Estimated by a model fitted to DFT

* alpha-alumina, Y dopant on an Al site adjacent to interstitial F: ML-HSE06 (remark: shallow levels aren't counted) transition level above valence band (+1/0) 0.77 eV
* hexagonal boron nitride, N-on-B antisite defect adjacent to a W dopant on a B site: ML-predicted HSE06 (remark: shallow levels aren't counted) transition level below conduction band (+2/+1) 4.12 eV
* indium phosphide (space group F-43m), Ni hopping between interstitial positions, zinc-blende, q=+1: surrogate HSE06 migration barrier 0.58 eV
* α-gallium nitride, Sn dopant on a Ga site adjacent to interstitial Cu: surrogate HSE06 binding energy (positive if they attract) (Sn_Ga(+1) + Cu_i(-1) → Sn_Ga–Cu_i(0)) 0.83 eV
* B1 magnesium oxide, Cd dopant on a Mg site adjacent to interstitial Cu: ML-estimated HSE06 binding energy (positive if they attract) (between neutral defects) 0.53 eV
* beta-Si3N4 (space group P63/m), As on N's site next to Hf on Si's site: ML-estimated HSE06 (remark: shallow levels aren't counted) transition level above valence band (-1/-2) 4.61 eV
* cubic diamond (carbon), As at a substitutional site adjacent to interstitial Co: surrogate HSE06 binding energy (positive if they attract) (As_C(+1) + Co_i(-1) → As_C–Co_i(0)) 2.31 eV
* wurtzite AlN (space group P63mc), W on Al's site next to interstitial Na: ML-predicted HSE06 (remark: shallow levels aren't counted) transition level below conduction band (+1/0) 1.51 eV
* YAG (space group Ia-3d), In hopping between interstitial positions, garnet, q=+3: surrogate HSE06 migration barrier 1.12 eV
* α-germanium, Be at a substitutional site adjacent to interstitial F: ML-estimated HSE06 binding energy (positive if they attract) (between neutral defects) 1.49 eV
* zinc-blende gallium arsenide, O dopant on an As site adjacent to a Zr dopant on a Ga site: estimated HSE06 binding energy (positive if they attract) (O_As(-1) + Zr_Ga(+1) → O_As–Zr_Ga(0)) 1.18 eV
* beryllium oxide (space group P63mc), V_O-mediated S_O diffusion, wurtzite, q=+2: surrogate r2SCAN migration barrier 2.71 eV
* cubic indium oxide, Be dopant on an In site adjacent to interstitial Cu: estimated HSE06 (remark: shallow levels aren't counted) transition level above valence band (+1/0) 2.11 eV
* anatase titanium dioxide, Sc dopant on a Ti site adjacent to an Y dopant on a Ti site: estimated HSE06 (remark: shallow levels aren't counted) transition level below conduction band (0/-2) 2.48 eV
* α-quartz silica, Li dopant on a Si site adjacent to interstitial K: ML-HSE06 binding energy (positive if they attract) (Li_Si(-2) + K_i(+1) → Li_Si–K_i(-1)) 3.29 eV
* ordered Hf0.5Zr0.5O2 (space group Pc), Si dopant on a Hf site adjacent to a Zn dopant on a Hf site, alloy with ordered site occupancy: ML-estimated HSE06 binding energy (positive if they attract) (Fermi level at the host's own trapped hole's level) 0.71 eV
* zinc-blende ZnSe (space group F-43m), Sn on Zn's site next to Ta on Zn's site: ML-predicted HSE06 binding energy (positive if they attract) (Fermi level at the valence band's top) -0.51 eV
* tin monoxide (space group P4/nmm), V_O-mediated S_O diffusion, tetragonal, q=0: ML-predicted HSE06 migration barrier 2.12 eV
* InGaZnO4 (space group P2/m), Sn on In's site next to Sr on Zn's site, an ordered alloy: ML-HSE06 binding energy (positive if they attract) (Sn_In(+1) + Sr_Zn(0) → Sn_In–Sr_Zn(+1)) 0.04 eV
* CuAu-I ordered In0.5Ga0.5As, Ta dopant on an In site adjacent to interstitial Co, alloy with ordered site occupancy: estimated HSE06 binding energy (positive if they attract) (Ta_In(0) + Co_i(+1) → Ta_In–Co_i(+1)) 0.3 eV
* GaSb (space group F-43m), Co migration by the interstitial mechanism, zinc-blende, charge +1: ML-estimated r2SCAN migration barrier 0.45 eV
* 4H-silicon carbide (space group P63mc), Ag dopant on a C site adjacent to interstitial F: ML-predicted HSE06 binding energy (positive if they attract) (between neutral defects) 2.85 eV
* 2H-tungsten diselenide (space group P63/mmc), Be dopant on a W site adjacent to a Fe dopant on a W site: ML-predicted HSE06 binding energy (positive if they attract) (between neutral defects) 0.46 eV
* cubic cadmium telluride, B dopant on a Cd site adjacent to an I dopant on a Te site: estimated HSE06 binding energy (positive if they attract) (between neutral defects) -0.07 eV
* monoclinic HfO2 (space group P21/c), Cu on Hf's site next to interstitial H: ML-estimated HSE06 binding energy (positive if they attract) (between neutral defects) 5.52 eV
* cubic BAs (space group F-43m), In on B's site next to a vacancy of B: ML-HSE06 binding energy (positive if they attract) (Fermi level at the valence band's top) 0.85 eV
* diamond cubic silicon, Se at a substitutional site adjacent to interstitial Mn: ML-HSE06 binding energy (positive if they attract) (between neutral defects) 1.05 eV
* nickel (space group Fm-3m), V_Ni-mediated S_Ni diffusion, fcc: ML-r2SCAN migration barrier 1.1 eV
* cubic Y2O3 (space group Ia-3), C on Y's site next to interstitial O: ML-predicted HSE06 (remark: shallow levels aren't counted) transition level above valence band (+1/-1) 1.76 eV
* lanthanum oxide (space group P-3m1), V_La-mediated Cd_La diffusion, hexagonal, q=-4: ML-estimated r2SCAN migration barrier 1.46 eV
* disilicon dinitride oxide (space group Cmc21), Pd hopping between interstitial positions, orthorhombic, q=+2: ML-estimated r2SCAN migration barrier 0.54 eV
* gallium oxide (space group C2/m), V_Ga-mediated Ba_Ga diffusion, β-phase, q=-4: ML-estimated r2SCAN migration barrier 2.43 eV